Machine-learning estimates, not calculations

o-hafnium(IV) oxide (#29), defect pair of a Hf vacancy defect and a Fe dopant on a Hf site (Vac_Hf–Fe_Hf) | ML-estimated HSE06 | complex binding energy (energy released on pairing) for Fe_Hf′ + Vac_Hf′′′′ -> (Fe_Hf-Vac_Hf)′′′′′ -0.4 eV
cubic carborundum (#216), Ta hopping between interstitial positions, 3C, 2+ charge state | ML-predicted r2SCAN | migration barrier 1.88 eV
diamond cubic Si (Fd-3m), B on Si's site next to Ga on Si's site | ML-HSE06 (remark: shallow levels aren't counted) | (-1/-2) thermodynamic transition level above the valence band edge 0.44 eV
beta-gallium sesquioxide, defect pair of interstitial Ga and an interstitial Co atom (Ga_i–Co_i) | estimated HSE06 (remark: shallow levels aren't counted) | (+4/+2) thermodynamic transition level above the valence band edge 3.12 eV
wurtzite AlN (P63mc), I on N's site next to Zn on Al's site | ML-predicted HSE06 | complex binding energy (energy released on pairing) for neutral defects 4.77 eV
wurtzite GaN (P63mc), Ca on Ga's site next to Y on Ga's site | estimated HSE06 | complex binding energy (energy released on pairing) for Ca_Ga′ + Y_Ga× -> (Ca_Ga-Y_Ga)′ -0.07 eV
corundum (aluminum(III) oxide), defect pair of a Sn dopant on an Al site and a Be dopant on an Al site (Sn_Al–Be_Al) | surrogate HSE06 | complex binding energy (energy released on pairing) for Be_Al′ + Sn_Al• -> (Be_Al-Sn_Al)× 0.77 eV
monoclinic zirconium(IV) oxide (#14), defect pair of an interstitial K atom and a N dopant on an O site (K_i–N_O) | estimated HSE06 (remark: shallow levels aren't counted) | (+6/+5) thermodynamic transition level below the conduction band edge 4.4 eV